Machine-learning estimates, not calculations

1. HfO2 (space group Pca21), nearest-neighbor pair of a silicon atom occupying a hafnium site and lutetium substituting for hafnium: estimated HSE06 association energy for Lu_Hf(-1) + Si_Hf(0) → Lu_Hf–Si_Hf(-1) 0.28 eV
2. 4H-SiC (space group P63mc), vanadium (V, which isn't a vacancy) on Si's site next to Zr on C's site: ML-HSE (remark: shallow levels aren't counted) E(+3/+2) - E_VBM 0.3 eV
3. α-Al2O3, Te-on-O substitution and the Ti_Al substitutional defect side by side: ML-estimated HSE06 binding energy (positive if they attract) (between neutral defects) 0.47 eV